| Compound | Space group | Method | Result |
|---|---|---|---|
| Ba3Al6ZnGa2Te16 | R3m | ML-DFT (r2SCAN) | electronic permittivity by r2SCAN 6.9 |
| Cd5Cu5Si2Pd2Se14 | R-3m, rhombohedral | ML-DFT (r2SCAN) | estimated band gap 0.0 eV |